Rough figures, taken from calculations and perturbed at random

- Cu2O, interstitial Br with charge -1, cuprite: approximate r2SCAN (remark: The lowest form's or the saddle's largest moves, in the smaller cell and then in HSE06, add up to over 0.8 Å, so HSE06's value is less sure) migration enthalpy (in all three dimensions) 0.48 eV
- wurtzite ZnO, first-neighbour pair formed by a single Ag atom replacing Zn and N at a site normally held by O: approximate HSE06 binding energy evaluated at mid-gap 0.17 eV
- MoS2, Ni interstitial with charge 0, bulk 2H: approximate r2SCAN migration enthalpy (within the (0 0 1) plane) 1.34 eV
- La2O3 in P-3m1, interstitial Sn in charge state +4, hexagonal: approximate HSE06 rate-limiting migration barrier (within the (0 0 1) plane) 1.03 eV
- Al2O3 in C2/m, indium migration by the interstitial mechanism, θ-phase, charge +3: approximate HSE06 (remark: The r2SCAN search in the smaller supercell gave a path whose top lies 0.5 eV above this path's highest saddle in that same cell; In r2SCAN a form with the displaced host atom further from the guest, or the host further rearranged, lies up to 0.5 eV below the lowest compact form; The r2SCAN search in 100 sites also met a path whose top is at only about 0.8 eV) energy barrier for diffusion (excluding formation) (along [0 1 0]) 1.12 eV
- polar orthorhombic HfO2, nearest-neighbour pair of Si substituting for Hf and one Si atom in place of a host Hf atom: approximate HSE06 stabilization energy of the pair in Si_Hf(0) + Si_Hf(0) → Si_Hf–Si_Hf(0) 1.4 eV
- zinc-blende GaSb, vacancy-assisted Al on Ga sites (with V_Ga) [-3]: approximate r2SCAN rate-limiting migration barrier (in all three dimensions) 1.65 eV
- m-ZrO2, Si_Zr-Ti_Zr complex: approximate HSE06 binding energy (positive if they attract) (Si_Zr(0) + Ti_Zr(0) → Si_Zr–Ti_Zr(0)) -0.12 eV
- HfZrO4, Ge_i in charge state 0, ordered ferroelectric: approximate r2SCAN kinetic barrier to long-range diffusion (along [0 0 1]) 1.18 eV
- tetragonal SrTiO3, Mg_Ti-V_O complex: approximate HSE06 (remark: sensitive to the host's soft mode; the perfect host can distort, which the reference lacks; the host may rearrange around Mg_Ti–v_O(+2)) energy of the +2/0 transition above the valence band top 0.52 eV
- zinc-blende ZnTe, tellurium vacancy next to a vacancy on the tellurium site: approximate HSE06 (remark: v_Te–v_Te can rearrange into a lower defect; v_Te can rearrange into a lower defect) binding energy (positive if they attract) (v_Te(+2) + v_Te(+2) → v_Te–v_Te(+4)) -1.79 eV
- AlN in P63mc, vanadium migration by the interstitial mechanism, wurtzite, charge +2, unpaired electrons: 3: approximate hybrid DFT (HSE06) (remark: r2SCAN's barrier changed by +0.47 eV from the smaller supercell to the larger, so it may not be converged in the cell's size) migration energy for two-dimensional diffusion in the (0 0 1) plane 2.43 eV
- hafnon, HfSiO4, Ti on the Hf sublattice and the La-on-Hf substitution on neighbouring sites: approximate HSE06 E(0/-1) − E_VBM 1.57 eV
- zinc-blende GaAs in F-43m, single B atom replacing Ga with the Si-on-As substitution as its nearest neighbour: approximate HSE06 (remark: B_Ga–Si_As(-1) can rearrange into a lower defect) binding energy of the neutral pair -0.32 eV
- wurtzite GaN, Si at a site normally held by Ga with the Ca_Ga substitutional defect as its nearest neighbour: approximate HSE06 +1/0 ionization level above the VBM -0.4 eV
- β-Ga2O3 in C2/m, Be_Ga-F_O pair: approximate HSE06 binding energy (positive if they attract) (between neutral defects) 4.09 eV